Calculated results with some random noise added

Within approximate HSE06, Mo at a Ga site in monoclinic Ga2O3 is found to have a ε(+3/+2) referenced to the valence band edge of 1.1 eV.
A Si atom occupying a Sc site next to an extra, interstitial H atom in cubic Sc2O3 (Ia-3) was studied in approximate HSE06, where its transition level above valence band (+2/0) equals 3.9 eV.